Estimates, from a fitted model

Columns: ML-estimated band gap [electron volts]; ML-estimated Debye temperature [kelvins]; ML-estimated bulk modulus K [GPa]; ML-estimated highest Raman-active frequency [cm⁻¹]
BaCs2Ge: 0.91, 110, 13.9, 130
KCa0.8Zn0.2Sb: 1.22, 220, 25.7, 220
BiLiCs2Cl6: 3.47, 170, 19.9, 290
RhSbS4: 1.23, 270, 44.1, 410
Mo2NdSrO8: 3.91, 340, 80, 900
BPS: 2.06, 490, 49.0, 880
Bi2ZnCs2Te5: 0.63, 130, 18.7, 170
Ga5Sb3O3: 0.83, 230, 57, 580
NaZn4As2.95Ni0.05 (R-3m, no. 166): 0.96, 230, 45.2, 240
GeS0.06Se0.94 (Pnma, no. 62): 1.21, 220, 36.4, 260
HfLi2SO6: 6.14, 490, 92, 1100
Li6Sn2O7 (C2/c): 4.74, 560, 90, 690
AgIn0.49Li0.51Se2: 1.46, 170, 39.2, 330
SrSn0.32Al0.68O3: 4.74, 580, 167, 770
Ni0.37Pb0.63O: 1.76, 210, 54, 560
Mg0.3Mn0.7SiN2 (Pna2_1, no. 33): 3.64, 740, 181, 970